Surrogate-model predictions

monoclinic HfO2, K-on-Hf substitution paired with W occupying one Hf site at nearest-neighbour distance | estimated HSE06 | binding energy, neutral complex from neutral partners 4.76 eV
orthorhombic Si2N2O, nearest-neighbor pair of a K atom at an interstitial site and a vacancy on the Si site | ML-estimated HSE06 | neutral complex dissociation energy 6.26 eV
β-Ga2O3, N on O's site next to Sn on Ga's site | estimated HSE06 | binding energy (positive if they attract) (between neutral defects) 2.48 eV
cubic Y2O3 (space group Ia-3), Zr_Y-Fe_i complex | estimated HSE06 (remark: shallow levels aren't counted) | ε(+4/+3) referenced to the valence band edge 0.95 eV
MgO (space group Fm-3m), Hf on Mg's site next to a vacancy of O | estimated HSE06 | binding energy (positive if they attract) (Hf_Mg(+2) + v_O(+1) → Hf_Mg–v_O(+3)) -1.07 eV
germanium, N_Ge-Li_i pair | ML-predicted HSE06 | binding energy with pair and constituents neutral 1.35 eV
rhombohedral YOF, Zr atom at an interstitial site in the +4 charge state | ML-estimated r2SCAN | long-range migration barrier 2.15 eV
4H-SiC, complex of H at an interstitial site and a single Ag atom replacing Si at nearest-neighbour separation | ML-predicted HSE06 (remark: shallow levels aren't counted) | ε(0/-1) − E_V 1.1 eV
theta-Al2O3 (space group C2/m), As occupying one Al site in the first coordination shell of an extra Co atom between lattice sites | surrogate HSE06 | complex binding energy, As_Al(+1) + Co_i(+1) → As_Al–Co_i(+2) -0.23 eV
BeO (space group P63mc), diffusing Ge interstitials in the 0 charge state, wurtzite | estimated HSE06 | diffusion barrier 1.06 eV
silicon, Al_Si-Pd_Si complex | ML-HSE06 (remark: shallow levels aren't counted) | 0/-1 charge-state transition energy above the VBM 0.69 eV
α-quartz SiO2 (space group P3221), nearest-neighbor pair of Sn in place of one Si atom and substitutional Ga on the Si sublattice | ML-predicted HSE06 (remark: shallow levels aren't counted) | transition level above valence band (-1/-2) 7.29 eV
BN, Co atom at an interstitial site in the +2 charge state, hexagonal | ML-r2SCAN | diffusion barrier 0.37 eV
monoclinic ZrO2, Zn_Zr substitutional defect paired with a single Sn atom replacing Zr at nearest-neighbour distance | estimated HSE06 | binding energy of the complex formed via Sn_Zr(0) + Zn_Zr(0) → Sn_Zr–Zn_Zr(0) 0.31 eV
bixbyite In2O3, N on O's site next to interstitial K | estimated HSE06 (remark: shallow levels aren't counted) | transition level above valence band (+2/+1) 1.32 eV
β-Si3N4, complex of substitutional aluminum on the silicon sublattice and substitutional gallium on the nitrogen sublattice | ML-HSE06 | binding energy for all-neutral constituents 2.04 eV
GeO2 (space group P42/mnm), Cr migration by the interstitial mechanism, rutile, charge +3 | ML-HSE06 | migration enthalpy 1.32 eV
fluorite CeO2, substitutional Ga on the Ce sublattice paired with In replacing a Ce atom | surrogate HSE06 | binding energy of the neutral pair 0.84 eV
zinc-blende SiGe (space group F-43m), S occupying one Ge site and the Ge vacancy side by side, an ordered alloy | ML-HSE06 (remark: shallow levels aren't counted) | 0/-1 level, VBM-referenced 0.73 eV
wurtzite GaN, P_N-Y_Ga complex | estimated HSE06 | defect-pair binding energy for P_N(+1) + Y_Ga(0) + 3 h⁺ → P_N–Y_Ga(+4) 0.2 eV
wurtzite AlN (space group P63mc), Li on the Al site paired with a Mo atom occupying an Al site | ML-estimated HSE06 | binding energy (positive if they attract) (Li_Al(-2) + Mo_Al(0) → Li_Al–Mo_Al(-2)) 0.28 eV
C (space group Fd-3m), Sb on the C site next to Si in place of one C atom | estimated HSE06 | charge-conserving binding energy for Sb_C(+1) + Si_C(0) → Sb_C–Si_C(+1) -2.56 eV
cassiterite (SnO2), S on the O site paired with substitutional Ti on the Sn sublattice | surrogate HSE06 | neutral-state association energy 0.15 eV
zinc-blende InP (space group F-43m), complex of an extra C atom between lattice sites and a single P vacancy at nearest-neighbour separation | surrogate HSE06 (remark: shallow levels aren't counted) | ε(+3/+2) referenced to the valence band edge 0.01 eV
2H-WS2 (space group P63/mmc), Re on the W site paired with Sr in place of one W atom | surrogate HSE06 | binding energy for all-neutral constituents 1.47 eV
SnO, mobile interstitial Re with charge +2, tetragonal | ML-HSE06 | migration barrier 1.19 eV
fluorite CaF2, Ca_F-Sr_Ca complex | ML-predicted HSE06 | neutral-state association energy 0.53 eV
anatase TiO2, complex of an iron interstitial and a nickel interstitial | ML-HSE06 (remark: shallow levels aren't counted) | +3/+2 level below the conduction band minimum 1.38 eV
zinc-blende AlAs, interstitial Si atom [-1] | ML-estimated HSE06 | rate-limiting migration barrier 1.01 eV
InGaZnO4 (space group P2/m), substitutional Ag on the In site with the Sr_Ga substitutional defect as its nearest neighbour, an ordered alloy | ML-predicted HSE06 | binding energy (positive if they attract) (between neutral defects) 0.61 eV
HfZrO4 (space group Pc), nearest-neighbour configuration of substitutional B on the Zr site and the Be_i defect, an ordered alloy | ML-HSE06 (remark: shallow levels aren't counted) | charge transition level (+2/+1) below the conduction band minimum 4.96 eV
3C-GaP, complex of a Fe_Ga substitution and interstitial F | ML-HSE06 (remark: shallow levels aren't counted) | location of ε(0/-1) above the valence band edge 0.57 eV